| Compound | Symmetry | Case | Functional | Remark | Result |
|---|---|---|---|---|---|
| cubic CrInMo2O6 | P2_13, No. 198 | - | ML-r2SCAN+U | - | shear modulus 51 GPa |
| triclinic Ca4Nb2Ga2FeO13 | P-1, No. 2 | - | ML-r²SCAN | - | static permittivity 28.1 |
| film of niobium-tin on zinc telluride (001) | - | - | ML-r²SCAN | - | interface energy 0.86 J/m² |
| cubic Au3NbTe4 | P-43m, No. 215 | titanium replacing niobium | ML-HSE | further charges may be stable | transition level above valence band (0/-1) 0.04 eV |
| monoclinic Sc5Ga5CuPt2Rh2 | P2_1/c, No. 14 | neutral copper-site vacancy, Cu-rich conditions | ML-r²SCAN | - | defect formation energy 1.31 eV |
| K0.5Ag0.5NbO3/NaTa0.5Sb0.5O3 on Ba0.5Ca0.5HfO3(001) | - | - | an ML model of a dielectric-dependent hybrid+SOC | this method failed a lab check | hole barrier from the first layer into the second 0.72 eV |
| hexagonal Sr3RuSb3 | P6_3/m, No. 176 | - | ML-GGA-PBEsol | - | resistivity at 300 K 148 μΩ cm |
| InAlAs (68.75% In)/In0.3125Al0.0625Ga0.625As interface on GaAs(001) | - | - | ML-HSE06+SOC | this method failed a lab check | electron barrier from the first layer into the second -0.07 eV |
| hexagonal Sr3(YO3)As(0001) slab | P6_3/mmc, No. 194 | from the bulk band edges | ML-r²SCAN | - | ionization potential 4.69 eV |
| K5Rb5La2Bi8Te20 | P21 | - | ML-HSE | - | predicted band gap 1.45 eV |
| Al2Zr3N4 | P-3m1 | neutral N vacancy, N-rich | ML-r²SCAN | - | defect formation energy 3.15 eV |
| rhombohedral cesium dichloroiodide (01-12) with a cubic beryllium selenide (110) overlayer | - | - | ML-r2SCAN+rVV10 with HSE06 band edges | - | valence offset (film less substrate) 0.95 eV |
| tetragonal Mn2CoGaC(001) slab | P4/mmm, No. 123 | - | ML-r²SCAN | - | work function 4.30 eV |
| tetragonal BaSr2Pb2O7 | P4_2/mnm, No. 136 | - | ML-HSE | - | predicted band gap 1.66 eV |
| orthorhombic La2Sc9Ga8Ge4Pd | Cmmm, No. 65 | - | ML-r²SCAN | - | energy of formation -0.81 eV per atom |
| zinc (0001)/Mg-terminated potassium magnesium fluoride (001) stack | - | - | ML-r2SCAN+rVV10 with HSE06 band edges | - | electron barrier 4.55 eV |
| InGaAs (25% In)/In0.4375Ga0.5625As0.5625P0.4375 interface on AlAs0.8125P0.1875(001) | - | - | ML-HSE06+SOC | this method failed a lab check | electron barrier from the first layer into the second 0.13 eV |
| tetragonal Zn3PdAg2 | P4/mmm, No. 123 | - | ML-r²SCAN | - | shear modulus 30.2 GPa |
| tetragonal Cr4Cu(001) slab | I4/m, No. 87 | - | ML-r²SCAN | - | work function 4.08 eV |
| amorphous tellurium tantalum oxide (Ta/(Te+Ta) = 0.45) | - | - | ML-r2SCAN+rVV10 | a learned potential made the glass | Young's modulus 64 GPa |
| orthorhombic CsNiMnF5 | Imma, No. 74 | - | ML-r2SCAN+U and HSE06 | - | static permittivity 7.7 |
| tetragonal molybdenum dioxide (100) on cubic zirconia (111) | - | - | ML-r2SCAN+rVV10 | this method failed a lab check | work of separation 1.60 J/m² |
| triclinic Mn4(Sb3O6)(OH)5 | P-1, No. 2 | - | ML-r2SCAN+U+rVV10 | - | shear modulus 17.7 GPa |
| orthorhombic Na2Ag4Sn3Br12 | Pmn2_1, No. 31 | - | ML-HSE | - | predicted band gap 2.75 eV |
| trigonal Al(NO3)3 | P-3c1, No. 165 | - | ML-r²SCAN | - | shear modulus 12.8 GPa |
| amorphous tellurium zirconium niobium oxide (Zr/(Te+Zr+Nb) = 0.2, Nb/(Te+Zr+Nb) = 0.13) | - | - | ML-r2SCAN+rVV10 | a learned potential made the glass | density 5.28 g/cm³ |
| tetragonal H2SrF4(001) slab | I4/mmm, No. 139 | - | ML-r2SCAN+rVV10 | - | surface energy 0.33 J/m² |
| BNiTe2 | P-3m1 | - | ML-r²SCAN | - | bulk modulus 47.1 GPa |
| orthorhombic Rb3La10N15(100) slab | Amm2, No. 38 | - | ML-r²SCAN | - | work function 1.79 eV |
| film of ScRh3 on silicon (111), with Pd segregated at the interface | - | - | ML-r2SCAN with HSE06 band edges | this method failed a lab check | electron barrier 0.58 eV |
| amorphous Bi14Te62Se24 | - | - | ML-r²SCAN | a learned potential made the glass | static dielectric constant 34.1 |
| cubic Cd3BeSe4 | P-43m, No. 215 | lithium replacing cadmium | an ML model of the study of a defect (r2SCAN+rVV10, against HSE06's band edges, with one trapped carrier's self-interaction removed) | further charges may be stable | defect's formation energy in mid-gap, under the growth that favours it 0.11 eV |